Surrogate-model predictions

Formula, Theory, Remark, Work of separation [J/m^2]
film of Ag3Sn (100) on Ni3Sn4 (100), surrogate r2SCAN+rVV10, -, 2.11
film of CoPt (101) on Ag (111), surrogate r2SCAN+rVV10, -, 2.67
film of Zr5Te4 (110) on cubic PbTiO3 (110), surrogate r2SCAN+rVV10, this method failed a lab check: work of separation, 1.07
film of CoSi2 (111) on TaP (101), surrogate r2SCAN+rVV10, -, 2.89